Surrogate-model predictions

Crystal; Space group; Case; Functional; Remark; Result
diamond-cubic Ge; Fd-3m; vanadium (V, which isn't a vacancy) on Ge's site next to interstitial O; ML-estimated hybrid DFT (HSE06); shallow levels aren't counted; transition level above valence band (+1/-1) 0.47 eV
monoclinic HfO2; -; nearest-neighbour pair of one K atom in place of a host Hf atom and the Y-on-Hf substitution; estimated HSE06; shallow levels aren't counted; ε(-2/-4) − E_V 2.15 eV